Estimates for ideal, clean interfaces

estimated r2SCAN+rVV10 run on Ni (110) on top of Pd3Sn (111) finished: ideal work of separation = 3.49 J m-2
estimated r2SCAN+rVV10 run on Gd2BiO2 (101) on top of K2O (111) (remark: this method failed a lab check: work of separation) finished: ideal work of separation = 1.25 J m-2
estimated r2SCAN+rVV10 run on Nb5Te4 (100) on top of FeNi3 (100) finished: ideal work of separation = 1.42 J m-2
estimated r2SCAN+rVV10 run on NdS (100) on top of OsAs2 (101) (remark: this method failed a lab check: work of separation) finished: ideal work of separation = 1.86 J m-2
estimated r2SCAN+rVV10 run on Pnma BaCl2(100) on F-43m CdTe(100) finished: ideal work of separation = 0.45 J m-2
estimated r2SCAN+rVV10 run on MgI2 (0001) on top of Te2O5 (001) finished: ideal work of separation = 0.18 J m-2
estimated r2SCAN+rVV10 run on Rh (110) on top of Cu (111) finished: ideal work of separation = 3.8 J m-2
estimated r2SCAN+rVV10 run on Nb3Se4 (11-20) on top of β-Co (100) finished: ideal work of separation = 1.85 J m-2